# Output of a DFT surrogate for real and hypothetical materials

Calculations on a (100) slab of GaP [F-43m, #216] with ML-r2SCAN yield an estimated gap at face of 1.27 eV.